crystal & symmetry & functional & result \\
\hline
Ba4N2ICl & R-3m & ML-r2SCAN+rVV10 & m_e* (∥ ab) 0.52 mₑ \\
LaSnGa & P-62m & ML-DFT-r2SCAN & density ρ 6.72 g/cm3 \\
TiPd8Ge2 & C2/m & ML-DFT-r2SCAN & reflectivity at 550 nm 59.7 % \\
HgPSe2O & P-1 & ML-r2SCAN with spin–orbit coupling & spin splitting of the valence band 0.00 meV \\
LiIrSe2 & Fd-3m & ML-r2SCAN+rVV10 & cohesive energy E_c 4.33 eV per atom \\
Zn2HfZr9 & P4/mmm & ML-DFT-r2SCAN & ρλ along the worst axis 19.0 ×10⁻¹⁶ Ω m² \\
BaRu6Ge2 & P4/mmm & ML-DFT-r2SCAN & Fermi-level DOS including spin-orbit effects 0.73 per eV per atom \\
NaCo2H3Se2O10 & C2/m & ML-r2SCAN shifted to the HSE06 gap & ν_d 45.1 \\